Compound  Symmetry  Case  Functional  Remark  Result
R-3m RbLaS2(0001) on R-3m GeSb2Te4(0001)  -  -  ML-r2SCAN+rVV10 with HSE06 band edges  -  valence offset (film less substrate) 0.1 eV
Ga2O2NCl5  P-1, triclinic  (001) facet  ML-r2SCAN+rVV10  -  ionization energy 7.8 eV
Ga(010)/X1 oxyorthosilicate-structured La2SiO5(−101) interface  -  -  ML-r2SCAN+rVV10 with HSE06 band edges  -  electron barrier 2.6 eV
MgTe2(110) (Pa-3) grown on BaHI(001) (P4/nmm)  -  -  ML-r2SCAN+rVV10  this method failed a lab check  work of separation 0.2 J/m²